Estimated by a model fitted to DFT

Formula, Theory, Remark, Work of separation [J/m2]
film of tetragonal HfH2 (101) on orthorhombic SrCaSn (001), estimated r²SCAN+rVV10, this method failed a lab check: work of separation, 1.13
film of monoclinic NbTe2 (20-1) on B2 HoRh (110), estimated r²SCAN+rVV10, -, 1.57
film of MoSi2-type TaNi2 (112) on orthorhombic PdSi (011), estimated r²SCAN+rVV10, -, 4
film of L12 NbRh3 (111) on cubic KMgF3 (110), estimated r²SCAN+rVV10, this method failed a lab check: work of separation, 0.74